Estimates, from a fitted model

Table. ML-estimated c lattice parameter [Å].
NiHg(SCN)4 [I-4] | 6.6
Ti(Fe3Ge2)2 [R-3m] | 9.6
CaAl4Cu2 [P4/ncc] | 7.4
Cs6CdO4 [P63mc] | 9.4
AlGa(NiTe2)2 [I-42d] | 11.8
Bi2Zn17 [R-3m] | 8.8
Yb2Ir2Sn [P4/mbm] | 4.92
Ge2.89RuRh0.11 [P42/mnm] | 8.0
GeH2Tm2 [P-3m1] | 6.6
AgTmF4 [I41/a] | 10.6
Eu3Si2Rh7 [R-3m] | 12.7
ErSi2CRh2 [I4/mmm] | 9.9
Sr3(AsO4)2 [R-3m] | 22.0
CaPd11 [I41/amd] | 5.5
LiBi(MoO4)2 [I41/a] | 12.6
Rb2Pd3Cl12O [R-3m] | 13.1